Estimates from a network trained on simulations (not calculations)

thorium nitride bromide (ThNBr) in #129 / ML-r²SCAN / integrated intensity of the strongest infrared absorption band: 3495 km/mol
AgMnInSe3 in Cm / ML-r²SCAN+rVV10 and PBEsol+U / integrated intensity of the strongest infrared absorption band: 186 km/mol
SrTiNi2Sb2 in I-42d / ML-r²SCAN / integrated intensity of the strongest infrared absorption band: 620 km/mol
bismuth indium tantalum oxide (BiInTa2O8) in #2 / ML-r²SCAN / integrated intensity of the strongest infrared absorption band: 1914 km/mol
SrGeSe2 in #6 / ML-r²SCAN / integrated intensity of the strongest infrared absorption band: 299 km/mol
strontium scandium lithium selenide (SrScLiSe3) in #63 / ML-r²SCAN+rVV10 and r²SCAN / integrated intensity of the strongest infrared absorption band: 683 km/mol
Na3BP2O8 in #2 / ML-r²SCAN / integrated intensity of the strongest infrared absorption band: 1522 km/mol
Pr3ONSe2 in Cm / ML-r²SCAN / integrated intensity of the strongest infrared absorption band: 1306 km/mol
CaGeS2 in #6 / ML-r²SCAN / integrated intensity of the strongest infrared absorption band: 646 km/mol
Mg3Te2S in #9 / ML-r²SCAN+rVV10 and r²SCAN / integrated intensity of the strongest infrared absorption band: 357 km/mol
Mg(SbF6)2 in P-1 / ML-r²SCAN+rVV10 and r²SCAN / integrated intensity of the strongest infrared absorption band: 452 km/mol
Y4BeZnPt2O12 in P21/c / ML-r²SCAN+U and HSE06 / integrated intensity of the strongest infrared absorption band: 1683 km/mol